Estimated by a model fitted to DFT

At the ML-estimated HSE06 level, Ni at an interstitial site directly beside C at an interstitial site in zinc-blende SiGe (an ordered alloy) shows a binding energy (Fermi level at mid-gap) of 0.79 eV.
According to ML-estimated HSE06, Se on the O sublattice in the first coordination shell of Si substituting for Zr in Hf0.5Zr0.5O2 in hafnia's polar orthorhombic form, with Hf and Zr in alternate (001) planes has a binding energy at E_F = the host's own trapped hole's level of 2.35 eV.
At the ML-predicted HSE06 level, a complex of an empty Al lattice site and substitutional W on the Al site at nearest-neighbour separation in θ-Al2O3 (C2/m) shows a binding energy (positive if they attract) (W_Al(+2) + v_Al(-2) → W_Al–v_Al(0)) of 3.42 eV.
At the ML-HSE06 level, the C_O-F_O pair in bixbyite Sc2O3 shows a complex binding energy for total charge -1 of 0.89 eV.